{"formula": "amorphous K68Se32 oxide", "xc": "ML-r²SCAN with HSE06's shift", "remark": "a learned potential made the glass; this method failed a lab check", "index of refraction at 633 nm": 1.713}
{"formula": "RbMg2CuN2", "sg": "P4_2/mnm, #136", "xc": "ML-r²SCAN + spin-orbit coupling", "conduction-band spin-splitting coefficient α [eV Å]": 0.0000}
{"formula": "Y2CuInS4", "sg": "Pc, #7", "xc": "ML-DFT-r2SCAN", "C12 [GPa]": 34}
{"formula": "Fe2P5F15", "sg": "P42/mnm", "xc": "ML-r²SCAN+U shifted to the HSE06 gap", "predicted blueshift of the absorption onset from the bandgap [eV]": 0.225}